Machine-learning estimates, not calculations

Task: estimate the ML-estimated HSE06 result for the Cr_i defect in the first coordination shell of the Ti-on-Ga substitution in β-Ga2O3 in C2/m.
Answer: binding energy of the complex formed via Ti_Ga(0) + Cr_i(0) → Ti_Ga–Cr_i(0) 0.12 eV

Q: What does ML-estimated HSE06 give for Nb on Si's site next to interstitial Be in hafnon, HfSiO4 (remark: shallow levels aren't counted)?
A: The transition level for +1/0 relative to the VBM is 5.09 eV.

Task: estimate the ML-estimated DFT-HSE06 result for a pair made of vanadium on the Si site and Na in an interstitial position in zinc blende Si0.5Ge0.5 (chemically ordered alloy) (remark: shallow levels aren't counted).
Answer: (0/+) level relative to the valence band maximum 0.25 eV

Task: estimate the ML-predicted HSE06 result for Ti in place of one Hf atom next to a Be_i interstitial in HfO2 in Pca21 (remark: shallow levels aren't counted).
Answer: energy of the -1/-2 transition above the valence band top 5.16 eV

Q: What does estimated HSE06 give for In on Al's site next to P on Al's site in rhombohedral LaAlO3?
A: The complex binding energy with E_F at the valence band's top is -0.07 eV.

Q: What does ML-estimated HSE06 give for the nearest-neighbour configuration of Na on the Ge sublattice and a single I atom replacing O in rutile GeO2 in P42/mnm (remark: shallow levels aren't counted)?
A: The depth of the +4/+3 level below the CBM is 3.08 eV.

Q: What does ML-estimated HSE06 give for iron substituting for aluminum paired with an iron atom occupying an aluminum site in alpha-Al2O3?
A: The energy released by the reaction Fe_Al(-2) + Fe_Al(-1) → Fe_Al–Fe_Al(-3) is -0.38 eV.

Task: estimate the ML-HSE06 hybrid DFT result for a Ta-on-Zn substitution adjacent to vanadium in an interstitial position in IGZO (InGaZnO4) in P2/m (compositionally ordered alloy).
Answer: pairing energy ((Ta_{Zn}–vanadium_{i})⁶⁺ formed from Ta_{Zn}³⁺ + vanadium_{i}³⁺, energy released on pairing) -1.99 eV

Task: estimate the ML-HSE06 result for Y at a Zr site paired with a N_i interstitial in Hf0.5Zr0.5O2 in hafnia's polar orthorhombic form, with Hf and Zr in alternate (001) planes.
Answer: neutral-state association energy 2.33 eV

Q: What does surrogate HSE06 hybrid DFT give for interstitial H next to interstitial vanadium (V, which isn't a vacancy) in CuAu-I ordered InGaAs2 in P-4m2 (an ordered alloy) (remark: shallow levels aren't counted)?
A: The (2+/1+) level relative to the valence band maximum is 0.45 eV.

Q: What does estimated HSE06 give for vacancy-mediated Bi diffusion in C in Fd-3m (diamond-cubic, on C's site, paired with a vacancy of C, charge -2)?
A: The migration enthalpy is 9.73 eV.

Q: What does ML-predicted HSE06 give for As on Ge's site next to Se on Ge's site in diamond-cubic Ge?
A: The binding energy (positive if they attract) (As_Ge(+1) + Se_Ge(+2) + 2 e⁻ → As_Ge–Se_Ge(+1)) is 0.42 eV.

Task: estimate the ML-estimated HSE06 result for a zirconium dopant on a boron site next to the vanadium interstitial in h-BN in P63/mmc.
Answer: pairing energy (Zr_B× + vanadium_i× → (Zr_B–vanadium_i)×, positive if bound) 2.62 eV

Task: estimate the surrogate HSE06 result for the Cu interstitial immediately neighbouring a single F interstitial in Si-I.
Answer: pair binding energy for a Fermi level at the valence band's top -0.2 eV

Task: estimate the estimated HSE06 result for a complex of a vacant O site and interstitial N in monoclinic ZrO2.
Answer: binding energy (positive if they attract) (between neutral defects) 4.26 eV

Task: estimate the surrogate HSE06 result for Ti on Al's site next to interstitial O in wurtzite AlN (remark: shallow levels aren't counted).
Answer: thermodynamic charge transition level (+1/-1) from the valence band 2.35 eV

Task: estimate the estimated HSE06 result for a complex of Be occupying one Sn site and substitutional C on the O site at nearest-neighbour separation in litharge-type SnO.
Answer: Fermi-level-dependent binding energy at the valence band's top 2.6 eV

Q: What does estimated HSE06 give for a nearest-neighbor pair of silicon substituting for gallium and barium replacing a gallium atom in ZB GaAs?
A: The binding energy (positive if they attract) (Ba_Ga(-1) + Si_Ga(+1) → Ba_Ga–Si_Ga(0)) is 0.52 eV.

Task: estimate the ML-estimated HSE06 result for migration of interstitial C in BeO in P63mc (wurtzite, charge 0).
Answer: rate-limiting migration barrier 1.76 eV

Q: What does ML-HSE06 give for Sc substituting for Zn next to a K interstitial in wurtzite ZnO in P63mc?
A: The binding energy evaluated at mid-gap is -0.44 eV.

Q: What does surrogate r2SCAN give for interstitial C diffusion in MgO in Fm-3m (rock-salt, charge +2)?
A: The energy barrier for diffusion (excluding formation) is 2.36 eV.

Task: estimate the ML-estimated HSE06 result for the Re-on-Si substitution and Bi at a site normally held by C side by side in 3C-SiC in F-43m.
Answer: fixed-charge binding energy (q = 0) 1.21 eV

Task: estimate the ML-r2SCAN result for Br interstitial [+1] in LiTaO3 (rhombohedral).
Answer: migration barrier 1.03 eV

Task: estimate the ML-estimated HSE06 result for a complex of a Be_i interstitial and a Be_i interstitial in wurtzite GaN (remark: shallow levels aren't counted).
Answer: +2/+1 level, VBM-referenced 3.04 eV

Task: estimate the ML-HSE06 result for the Cu_Zn–V_Zn complex [-3] in zinc-blende ZnS.
Answer: rate-limiting migration barrier 1.37 eV

Q: What does ML-estimated HSE06 give for a Ge atom occupying a La site paired with a Be_i interstitial in hexagonal La2O3?
A: The binding energy of the complex formed via Ge_La(+1) + Be_i(+2) → Ge_La–Be_i(+3) is 0.54 eV.

Q: What does estimated HSE06 give for the Ga_Ca-F_i pair in CaF2 in Fm-3m?
A: The binding energy (attraction positive) for Ga_Ca(+1) + F_i(-1) → Ga_Ca–F_i(0) is 0.89 eV.